## Rb2Cu2HfS4 (space group C222)
ML-r2SCAN + SOC results
spin-orbit-induced spin splitting in the conduction band: 0 meV

## Sn2P2O7 (space group P-1)
ML-r2SCAN + SOC results
spin-orbit-induced spin splitting in the conduction band: 0 meV